The following values are all machine-learning estimates of the named functional's results, rather than calculations or measurements. Some random noise has been added.

In the ML-predicted HSE06 description of As occupying one N site directly beside one C atom in place of a host B atom in BN (P63/mmc), the pair binding energy (neutral charge states, negative if unbound) is 1.15 eV.
ML-predicted HSE06 predicts the defect binding energy (pair and separate parts all uncharged, positive means bound) for interstitial B next to Fe substituting for Hf in Hf0.5Zr0.5O2 in hafnia's polar orthorhombic form, with Hf and Zr in alternate (001) planes to be 6.6 eV.
For a system consisting of the H_i defect and the Ta_i defect on neighbouring sites in AlN (P63mc), the ML-predicted HSE06 defect-pair binding energy (all species neutral, positive for attraction) is about 2.1 eV.
Based on ML-predicted HSE06, the neutral-pair binding energy for a single Ga atom replacing B next to one Cr atom in an interstitial position in bulk hexagonal BN is estimated at 1.2 eV.
With the ML-predicted HSE06 functional, the neutral-pair binding energy for Na at a site normally held by La with one Li atom in an interstitial position as its nearest neighbour in LaAlO3 works out to 5.04 eV.
Applied to the first-neighbour pair formed by one Ag atom in an interstitial position and a single Si atom replacing O in InGaZnO4 (P2/m), ML-predicted HSE06 gives the association energy (energy released on pairing, with all species neutral) as about 3.1 eV.
Q: What is the ML-predicted HSE06 pair dissociation energy (energy needed to split the neutral pair into isolated neutral defects) for the 1NN complex of the Si-on-Se substitution with the Ni adatom in monolayer WSe2? A: about 2.6 eV.
The short answer is that the ML-predicted HSE06 binding energy (energy released when two neutral defects form a neutral pair) for the first-neighbour pair formed by Ru at a site normally held by Hf and a vacancy left by a missing Hf atom in HfSiO4 is 2.4 eV.
